Estimated by a model fitted to DFT

Calculations on Pnma IrSi(010) on Pmn21 Cu2MgSiS4(010) with estimated r2SCAN+rVV10 (remark: this method failed a lab check: work of separation) yield an ideal work of separation (W_sep) of 1.21 J/m2.

Calculations on perovskite Ti₃AlN(110)/trigonal MgI₂(0001) with estimated r2SCAN+rVV10 (remark: this method failed a lab check: work of separation) yield an ideal work of separation (W_sep) of 0.53 J/m2.